Machine-learning estimates, not calculations

We ran ML-r²SCAN+rVV10 on Co(0001) on CaTiO3(001) (orthorhombic perovskite structure) (remark: this method failed a lab check: a work of adhesion's change between two substrates) and found that its work of separation is 1.22 J/m².
We ran ML-r²SCAN+rVV10 on CsGeI3(11-20) with a Zr(10-11) overlayer (remark: this method failed a lab check: work of separation) and found that its work of separation is 2.06 J/m².